Surrogate-model predictions

HfO2 (Pca21), H atom at an interstitial site beside an extra, interstitial C atom | estimated HSE06 (remark: shallow levels aren't counted) | location of ε(-1/-3) above the valence band edge: 4.57 eV